Approximate values: calculated results with some random noise added.

For ZnGeP2(100) with an InPO4(011) overlayer, the approximate r²SCAN+rVV10 with HSE06 band edges conduction band offset of InPO4 with respect to ZnGeP2 is about -0.5 eV.
In this work, the conduction band offset of HfS3 with respect to SnTe for SnTe(110) with a HfS3(001) overlayer at the approximate r²SCAN+rVV10 with HSE06 band edges level is 0.0 eV.
The approximate r²SCAN+rVV10 with HSE06 band edges value of the conduction band offset of SrS with respect to SrAs for SrAs(10-10) with a SrS(100) overlayer is about 1.33 eV.
The table lists the approximate r²SCAN+rVV10 with HSE06 band edges conduction band offset of ZnS with respect to Bi2O2Se for Bi2O2Se(101) with a hexagonal ZnS(10-10) [4H polytype] overlayer as about 1.21 eV.
In approximate r²SCAN+rVV10 with HSE06 band edges, the conduction band offset of KPrS2 with respect to B6As associated with B6As(10-11) with a KPrS2(10-14) overlayer (remark: 4f levels left out) is -1.01 eV.
